A fitted model's guesses for known or invented materials (not simulated directly)

Task: estimate the ML-r2SCAN with HSE06 band edges result for Yb3Ge5 on Si(001), with segregated Sn (remark: this method failed a lab check).
Answer: electron injection barrier 0.20 eV

Q: What does ML-r2SCAN with HSE06 band edges give for GaN(0001) covered by Ba (remark: this method failed a lab check)?
A: The electron injection barrier is 0.23 eV.